Properties predicted by machine learning for materials that may not exist

ML-r²SCAN+rVV10 run on amorphous Fe86B14 oxynitride with 26% N (remark: a learned potential made the glass) finished: elastic modulus (E) = 102 GPa
ML-r²SCAN+rVV10 with HSE06 band edges run on InSbS (space group C2/m), As_S, defect formation energy minimized over growth conditions (remark: further charges may be stable) finished: formation energy with the Fermi level at midgap = 0.61 eV
ML-r2SCAN run on Ag₂CeK₂S₄ (space group C2/m), (10-3)-oriented surface finished: VBM depth below vacuum = 4.43 eV
ML-r²SCAN+rVV10 run on SnZn₁₅Si₈O₃₂ (space group P1), (100)-oriented surface finished: VBM depth below vacuum = 5.73 eV
ML-r²SCAN+U run on MoCrScO₆ (space group P-31c) finished: conduction-band effective mass = 1.99 m_e
ML-r²SCAN+rVV10 run on Tl₂ScYSe₄ (space group R-3m) finished: elastic shear modulus = 27.1 GPa
ML-r2SCAN run on Rh₂La₃Ca (space group C2/m) finished: predicted energy band gap = 0.00 eV
ML-r2SCAN run on Be₅Ni₃ (space group Im-3m) finished: ΔH_f = -0.33 eV/atom
ML-r2SCAN run on W₃Pt₂Pd₄Mn (space group Immm) finished: Drude plasma energy ħΩ_p = 3.69 eV
ML-r²SCAN+rVV10 with HSE06 band edges run on hafnium disilicide (010) contact on indium tantalate (010) (remark: this method failed a lab check) finished: Schottky barrier Φ_n = 0.94 eV
ML-r²SCAN+rVV10 run on C14H12Cl2O2 (space group P43212) finished: conduction-band effective mass = 6.3 m_e
ML-DD-RSH-CAM run on ZnTa2O6 (space group P42/mnm), W on Ta's site (remark: further charges may be stable) finished: E(+/0) - E_VBM = 3.62 eV